formula & symmetry & method & bulk modulus B [GPa] \\
\hline
monoclinic Cu$_{2}$In$_{4}$La$_{3}$ & C2/m & ML-r²SCAN & 60 \\